Surrogate-model predictions

1. 4H-SiC (P63mc), B on C's site next to Ge on C's site: surrogate DFT-HSE06 complex binding energy for neutral defects (energy cost of separating the pair) 0.64 eV
2. wurtzite aluminium nitride (P63mc, No. 186), Fe_Al-N_i complex: ML-DFT-HSE06 complex binding energy for Fe_Al′ + N_i′′′ -> (Fe_Al–N_i)′′′′ (energy cost of separating the pair) -0.54 eV
3. wurtzite gallium(III) nitride (P63mc, No. 186), Sn_Ga-Y_Ga complex: ML-DFT-HSE06 complex binding energy for neutral defects (energy cost of separating the pair) -0.03 eV
4. monoclinic hafnium dioxide, Na_Hf-Zr_Hf complex: ML-estimated DFT-HSE06 complex binding energy for n-type limit, EF = Ec (energy cost of separating the pair) -0.04 eV